Machine-learning estimates, not calculations

| Formula | Functional | Remark | Result |
|---|---|---|---|
| KErTe<sub>2</sub> (11-20) (R-3m)/GaSe (0001) (P-6m2) stack | ML-predicted r2SCAN+rVV10 | - | separation work 0.25 J/m2 |
| La<sub>3</sub>TaO<sub>7</sub> (100) (Cmcm)/NdSF (001) (P4/nmm) stack | ML-predicted r2SCAN+rVV10 | - | separation work 0.73 J/m2 |
| MgO (100) (Fm-3m)/KLaS<sub>2</sub> (10-14) (R-3m) stack | ML-predicted r2SCAN+rVV10 | - | separation work 0.4 J/m2 |
| LuRh<sub>2</sub> (100) (Fd-3m)/C (0001) (P6<sub>3</sub>/mmc) stack | ML-predicted r2SCAN+rVV10 | - | separation work 0.89 J/m2 |
| P6/mmm BaAg5(11-21) on Im-3m Li(100) | ML-predicted r2SCAN+rVV10 | - | separation work 1.3 J/m2 |
| F-43m ZnS(100) on R-3c InF3(10-14) | ML-predicted r2SCAN+rVV10 | - | separation work 1.69 J/m2 |
| Pm-3m LaZn(111) on Fm-3m Co2MnSi(111) | ML-predicted r2SCAN+rVV10 | - | separation work 3.41 J/m2 |
| Ga<sub>2</sub>Te<sub>5</sub> (101) (I4/m)/YF<sub>3</sub> (010) (Pnma) stack | ML-predicted r2SCAN+rVV10 | - | separation work 0.22 J/m2 |
| V<sub>2</sub>C (010) (Pbcn)/W (110) (Im-3m) stack | ML-predicted r2SCAN+rVV10 | - | separation work 5.21 J/m2 |
| CoGa (110) (Pm-3m)/SrGa<sub>4</sub>O<sub>7</sub> (001) (C2/c) stack | ML-predicted r2SCAN+rVV10 | this method failed a lab check: work of separation | separation work 1.38 J/m2 |
| Al (111) (Fm-3m)/ScAl<sub>3</sub> (100) (Pm-3m) stack | ML-predicted r2SCAN+rVV10 | - | separation work 1.98 J/m2 |
| Sb (0001)/Sn-terminated 211 MAX-type Zr<sub>2</sub>SnC (0001) stack | ML-predicted r2SCAN+rVV10 | this method has passed no lab check, and failed one on pairs that react | ideal work of separation (W<sub>sep</sub>) 0.81 J/m2 |